Estimates, from a fitted model

For each compound: ML-estimated lattice constant c [Å]; ML-estimated melting temperature [K]
Co2CaC2 [I4/mmm, no. 139] is 9.6 1648
CeCaN2 [R-3m, no. 166] is 14.3 2125
Ca2PH4F13 [P4122, no. 91] is 10.2 485
GdSr3O6H6Cl3 [P-3m1, no. 164] is 6.7 1100
Co3SrO4 [P-62c, no. 190] is 6.1 1660
Hg0.3Ba2Ca2Cu3.7O8.13 [P4/mmm, no. 123] is 7.4 1511
Be4NaSbS7 [P63mc, no. 186] is 11.1 1223
MnTc2 [P63/mmc] is 7.2 1875